Predictions of a model fitted to DFT for real and hypothetical materials (not calculations):

Within ML-r2SCAN+rVV10, a-Si0.67Hf0.19Mg0.14Ox (remark: a learned potential made the glass) is found to have a formation energy of -3.10 eV/atom.
Within an ML model of the study of adsorption in HSE06+D4 (starting from r2SCAN's structures), the (01-11) surface of Gd2O3 [P-3m1] is found to have an adsorption energy of CO by HSE06+D4 of -0.50 eV.
Within ML-r2SCAN+rVV10, CuAsSiS4 [I-4] (at a temperature of 300 K) is found to have an isotopically pure lattice thermal conductivity of 3.4 W/(m K).
Within ML-DFT-r2SCAN, Ni and Sc on each other's sites in ScNiGa [C2/m] (charge: 0) is found to have an energy to exchange two nearby atoms of 2.37 eV.
A (11-20) slab of dipotassium monofluorophosphate [R-3] was studied in ML-DFT-r2SCAN, where its surface energy equals 0.27 J/m².
Within ML-DFT-r2SCAN, Mg12Sn5Zn2 [C2/m] is found to have a formation energy of -0.10 eV per atom.
Ag4Ge2Te5 [P-1] was studied in ML-DFT-r2SCAN, where its mean lattice thermal conductivity with one isotope of each element at 300 K by the Boltzmann equation in r2SCAN equals 0.38 W/(m K).
Within ML-RPBE, the (31-1) surface of Nd5NSe4 [C2/m] is found to have an adsorption energy of H by RPBE of -0.38 eV.
Within ML-DFT-r2SCAN, dilute-limit Mn incorporation in metallic rhodium [Fm-3m] is found to have a heat of solution from its element of -0.84 eV.
Within ML-r2SCAN+rVV10, R-3c InF3(01-12) on I-42d CuInSe2(101) (remark: this method failed a lab check) is found to have a work of separation of 0.75 J/m².
Mn2Pd5V intermetallic [P4/mmm] was studied in ML-DFT-r2SCAN, where its formation energy equals -0.39 eV per atom.
Within ML-r2SCAN+rVV10 with HSE06 band edges, Im-3m K(111) on R-3c AlF3(10-11), fit 2 (remark: this method failed a lab check) is found to have an electron barrier of 1.62 eV.
SrAg2HfSeS3 [P2_1] was studied in ML-DFT-r2SCAN, where its static dielectric constant equals 13.5.
Within ML-HSE06 + spin-orbit coupling, the junction between AlxGa1−xAs (x = 0.4375) and GaAs on AlAs0.9375Sb0.0625(001) (remark: this method failed a lab check) is found to have an electron barrier from the first layer into the second of -0.38 eV.
Ca2Ag12Se3 (calcium silver selenide) [P321] was studied in ML-DFT-r2SCAN, where its plasma frequency equals 3.21 eV.
A (0001) slab of SrHfZr2N4 (strontium hafnium zirconium nitride) [R-3m] was studied in ML-DFT-r2SCAN, where its work function equals 3.24 eV.